Estimates from a network trained on simulations for real and hypothetical materials (not first-principles results):

ML-HSE06 on a learned potential's paths predicts that Si migration by the interstitial mechanism in LiAlSiTe4 [P-1] (charge: 2, path: the easiest) has a migration barrier of 0.7 eV.
ML-r2SCAN+rVV10 gives monoclinic vanadium(IV) telluride (VTe2) [#12] (remark: without LO-TO splitting) a highest optical phonon frequency at Γ of 266 cm^-1.
ML-HSE06 with spin-orbit coupling gives rhombohedral cesium lanthanum cerium sulfide (Cs4LaCe3S8) [#166] a predicted band-gap energy of 2.8 eV.
ML-r2SCAN+rVV10 gives trigonal Ba9Sb2Se6 [#162] a formation enthalpy of -2.0 eV per atom.
ML-r²SCAN predicts that La5Pb4 [P1] has an incompressibility of 45 GPa.
ML-r²SCAN predicts that a neutral Ti vacancy in Ti4GaSi7 [P-1] (Ti-rich) has an energy of formation of 3.1 eV.
ML-r2SCAN+U predicts that CaCo2O4 [Pnma] (remark: without LO-TO splitting) has a highest optical phonon frequency at Γ of 704 cm^-1.
ML-r2SCAN+rVV10 gives Sb (0001) in contact with VC (001) (rock salt structure) (remark: this method failed a lab check) an ideal work of separation of 0.6 J/m².
ML-r2SCAN+rVV10 gives hexagonal cesium molybdenum chloride (Cs3Mo2Cl9) [#194] (at 300 K) a lattice thermal conductivity κ_pure of isotopically pure material of 0.6 W m⁻¹ K⁻¹.
an ML model of an optimally tuned hybrid with spin-orbit coupling gives orthorhombic Y2GeO4Se [#57] a predicted band-gap energy of 3.8 eV.
ML-r2SCAN+rVV10 predicts that RbErO2 (0001)/NbPd3 (112) (remark: this method failed a lab check) has an ideal work of separation of 0.5 J/m².
ML-r²SCAN gives SiO2/HfO2 (amorphous, oxide dipole layer with Lu/Pr = 75/25) (remark: a learned potential made the glass; this method failed a lab check; the HfO2 is largely crystalline) a ΔVth of -0.34 V.
ML-r2SCAN+rVV10 gives CuAu (101) in contact with B-terminated MoB2 (0001) (rhombohedral MoB2 structure) (remark: this method failed a lab check) an ideal work of separation of 2.7 J/m².
ML-r2SCAN with HSE06 band edges predicts that the hydrogen interstitial in monoclinic IrSiS [#14] (in the growth that favours it most) (remark: further charges may be stable) has a defect formation energy at mid-gap of 1.7 eV.
ML-r2SCAN+rVV10 with HSE06 band edges predicts that a Ti2AlN (0001)/cubic C (111) Schottky contact (remark: this method failed a lab check) has a ΦBn of 4.3 eV.
ML-HSE gives a scandium monovacancy in trigonal LiScP2S6 [#163] (remark: further charges may be stable) a (0/−) CTL above the VBM of 1.2 eV.